Surrogate-model predictions

We ran estimated r2SCAN+rVV10 on a trigonal Co2AlSi2 (01-11)/orthorhombic NiB (111) stack and found that its separation work is 3 J m⁻². We ran estimated r2SCAN+rVV10 on Ba (110) on top of scheelite-type PbWO4 (001) (remark: this method failed a lab check: a work of adhesion's change between two substrates) and found that its ideal work of separation (W_sep) is 1.3 J m⁻². When a cubic PrMg2 (111)/cubic DyH2 (111) stack is calculated with estimated r2SCAN+rVV10, the separation work is 1.3 J m⁻². When Sc (0001) on top of scheelite-type PbWO4 (001) is calculated with estimated r2SCAN+rVV10 (remark: this method failed a lab check: a work of adhesion's change between two substrates), the ideal work of separation (W_sep) is 2.7 J m⁻². We ran estimated r2SCAN+rVV10 on a cubic Au (100)/orthorhombic Ru4Si3 (001) stack and found that its separation work is 2.8 J m⁻². We ran estimated r2SCAN+rVV10 on W (110) on top of HfO2 (111) (baddeleyite type) (remark: this method failed a lab check: a work of adhesion's change between two substrates) and found that its ideal work of separation (W_sep) is 2 J m⁻². When Pb (111) on top of fluorite-type CdF2 (110) is calculated with estimated r2SCAN+rVV10 (remark: this method failed a lab check: a work of adhesion's change between two substrates), the ideal work of separation (W_sep) is 0.7 J m⁻². When Fm-3m TiN(100) on Im-3m Ir3Ge7(110) is calculated with estimated r2SCAN+rVV10, the separation work is 1.4 J m⁻². When a cubic NbN (100)/tetragonal BaHBr (001) stack is calculated with estimated r2SCAN+rVV10 (remark: this method failed a lab check: work of separation), the separation work is 0.6 J m⁻². We ran estimated r2SCAN+rVV10 on a hexagonal BaTiSi3O9 (0001)/hexagonal MoS2 (0001) stack and found that its separation work is 0.3 J m⁻². When Pm-3m YZn(110) on P63/mmc MoTe2(0001) is calculated with estimated r2SCAN+rVV10 (remark: this method failed a lab check: work of separation), the separation work is 1 J m⁻². When P63/mmc Dy(0001) on Pm-3n V3Sb(110) is calculated with estimated r2SCAN+rVV10, the separation work is 3.5 J m⁻².